Machine-learning estimates, not calculations

HfO2 (Pca21), Pd on interstitial sites with charge 0, polar orthorhombic / surrogate r2SCAN / migration energy 1.12 eV